Machine-learning estimates, not calculations

1. film of CrCl$_3$(0001) on Mg$_2$NF(001): ML-predicted r2SCAN+rVV10 ideal work of separation 0.33 J/m²
2. Cmcm CaAg(001) on Fm-3m ThO2(111): ML-predicted r2SCAN+rVV10 (remark: this method failed a lab check: work of separation) ideal work of separation 0.85 J/m²